Estimated by a model fitted to DFT

With ML-estimated r2SCAN+rVV10, we obtain for the Fe (110)–SiC (112̄0) (4H type) interface (remark: this method failed its lab check) a work of separation of 3.71 J m⁻².